Predictions of a model fitted to DFT for real and hypothetical materials.

| compound | functional | predicted Eg(In0.4375Ga0.5625P) [eV] |
|---|---|---|
| In0.4375Ga0.5625P/GaAs0.1875P0.8125 on GaAs(110) | ML-HSE06 + SOC | 1.98 |